Predictions of a model fitted to DFT (not simulated directly):

When the β-AlGa0.5In0.5O3/β-Ga1.75In0.25O3 heterojunction (substrate: β-Ga2O3(−201)) is calculated with an ML model of a dielectric-dependent hybrid + spin-orbit coupling (remark: this method failed a lab check), the band offset CBM(β-In0.25Ga1.75O3) − CBM(β-AlIn0.5Ga0.5O3) is -0.3 eV.